Values estimated by a neural network for real and hypothetical materials.

Q: What does ML-r2SCAN meta-GGA give for the (10$\bar{1}$0) surface plane of hexagonal Ga4 Pd3 (P6$_3$/m)?
A: The surface energy is 1.10 J/m2.